Rough figures, taken from calculations and perturbed at random

crystal; symmetry; case; theory; remark; result
zircon (ZrSiO4); -; complex of F on the O sublattice and substitutional F on the O site at nearest-neighbour separation; approximate HSE06; the host may rearrange around F_O(-1); binding energy (positive if they attract) (F_O(-1) + F_O(-1) → F_O–F_O(-2)) -0.5 eV
monoclinic ZrO2; -; vacant O site immediately neighbouring substitutional Cl on the O site; approximate HSE06; -; complex binding energy for total charge 0 0.26 eV
wurtzite ZnO; -; single N atom replacing O immediately neighbouring the Cu_Zn substitutional defect; approximate HSE06; -; fixed-charge binding energy for Cu_Zn(0) + N_O(+2) → Cu_Zn–N_O(+2) 1.48 eV
silicon; -; As on Si's site next to As on Si's site; approximate HSE06; -; reaction energy gain for As_Si(+1) + As_Si(+1) + 2 e⁻ → As_Si–As_Si(0) 0.01 eV
InGaZnO4; P2/m; first-neighbour pair formed by Hf substituting for In and interstitial O, an ordered alloy; approximate HSE06; -; defect-pair binding energy for Hf_In(+1) + O_i(+1) → Hf_In–O_i(+2) -0.37 eV
diamond-cubic Ge; -; single As atom replacing Ge as a nearest neighbour of the Bi-on-Ge substitution; approximate HSE06; -; binding energy for all-neutral constituents 1.24 eV
bixbyite In2O3; Ia-3; substitutional Mg on the In site as a nearest neighbour of Zn substituting for In; approximate HSE06; -; binding energy (positive if they attract) (Fermi level at the conduction band's bottom) -0.42 eV
α-Al2O3; -; La_Al substitution next to substitutional Mg on the Al sublattice; approximate HSE06; -; binding energy of the complex formed via La_Al(+2) + Mg_Al(0) → La_Al–Mg_Al(+2) 0.44 eV
zinc-blende SiGe; -; C on Si's site next to interstitial O, an ordered alloy; approximate HSE06; "C_Si–O_i(0) can rearrange into a lower defect; C_Si(0) can rearrange into a lower defect"; complex binding energy with E_F at the conduction band's bottom 0.15 eV
bulk 2H-WS2; -; C on the S sublattice as a nearest neighbour of substitutional Re on the W site; approximate HSE06; the donor level of Re_W is probably too deep; binding energy (positive if they attract) (between neutral defects) 1.21 eV
beta-Ga2O3; -; complex of N substituting for O and an extra, interstitial Ga atom; approximate HSE06; -; E_B (neutral) 2.87 eV
wurtzite AlN; -; complex of C at a N site and a C_N substitution; approximate HSE06; -; binding energy (positive if they attract) (C_N(-1) + C_N(0) → C_N–C_N(-1)) 0.76 eV
zinc-blende InP; F-43m; complex of a single Mg atom replacing In and an empty P lattice site at nearest-neighbour separation; approximate HSE06; -; binding energy (positive if they attract) (between neutral defects) 1.95 eV
molybdenite (MoS2); P63/mmc; nearest-neighbour configuration of F substituting for S and a single S vacancy; approximate HSE06; -; binding energy of the complex formed via F_S(0) + v_S(-1) → F_S–v_S(-1) 0.65 eV
cubic BN; -; Be on B's site next to Si on B's site; approximate HSE06; -; binding energy at E_F = the conduction band's bottom 0.98 eV
monoclinic HfO2; -; nearest-neighbor pair of a Ta_Hf substitution and sulfur in place of one oxygen atom; approximate HSE06; a level of S_O–Ta_Hf may be missing; neutral binding energy 0.47 eV
beta-Si3N4; P63/m; Al at a site normally held by Si as a nearest neighbour of a single Ti atom replacing Si; approximate HSE06; -; binding energy of the pair in charge state 0 -0.3 eV
zinc-blende GaAs; F-43m; complex of substitutional silicon on the gallium sublattice and silicon at a gallium site; approximate HSE06; -; Fermi-level-dependent binding energy at the valence band's top -0.35 eV
zinc-blende CdTe; -; 1NN complex of Cl at a site normally held by Te with In at a site normally held by Cd; approximate HSE06; -; neutral complex dissociation energy 0.5 eV
hafnon (HfSiO4); -; Al_Si-N_O pair; approximate HSE06; "Al_Si–N_O(+6) has rearranged away from the named sites; Al_Si–N_O(+6) may not be converged; N_O(+5) may not be converged; the host may rearrange around N_O(+5)"; pair binding energy at total charge +6 4.64 eV
cuprite Cu2O; -; interstitial H next to interstitial H; approximate HSE06; -; binding energy (positive if they attract) (between neutral defects) 1.27 eV
4H-SiC; -; P on Si's site next to a vacancy of C; approximate HSE06; -; binding energy for all-neutral constituents 2.72 eV
Hf0.5Zr0.5O2 in hafnia's polar orthorhombic form, with Hf and Zr in alternate (001) planes; -; substitutional N on the O sublattice next to Ta on the Hf site; approximate HSE06; -; binding energy (positive if they attract) (N_O(-1) + Ta_Hf(+1) → N_O–Ta_Hf(0)) 0.3 eV
zinc-blende GaP; -; Cd_Ga-H_i complex; approximate HSE06; -; binding energy associated with Cd_Ga(-1) + H_i(+1) → Cd_Ga–H_i(0) 0.8 eV
rock-salt MgO; -; Na on Mg's site next to Ti on Mg's site; approximate HSE06; -; complex binding energy, Na_Mg(-1) + Ti_Mg(0) → Na_Mg–Ti_Mg(-1) -0.14 eV
CuAu-I ordered InGaAs2; P-4m2; nearest-neighbor pair of a missing In atom and substitutional Si on the Ga sublattice, an ordered alloy; approximate HSE06; "Si_Ga–v_In(-1) can rearrange into a lower defect; Si_Ga–v_In can rearrange into a lower defect; v_In can rearrange into a lower defect"; pair binding energy (Si_Ga(+1) + v_In(-2) → Si_Ga–v_In(-1)) 0.82 eV
hexagonal La2O3; -; Y substituting for La paired with Al at a site normally held by La at nearest-neighbour distance; approximate HSE06; the host may rearrange around Al_La–Y_La(+1); complex binding energy with E_F at the host's own trapped hole's level -0.51 eV
rutile SnO2; P42/mnm; Al at a Sn site paired with Zn replacing a Sn atom; approximate HSE06; the host may rearrange around Al_Sn–Zn_Sn(-1); reaction energy gain for Al_Sn(-1) + Zn_Sn(0) → Al_Sn–Zn_Sn(-1) 1.12 eV
alpha-SnO; P4/nmm; vacancy on the O site beside a K_Sn substitution; approximate HSE06; -; binding energy (Fermi level at the valence band's top) 1.02 eV
cubic ZnS; -; Al on Zn's site next to a vacancy of S; approximate HSE06; -; neutral binding energy 0.23 eV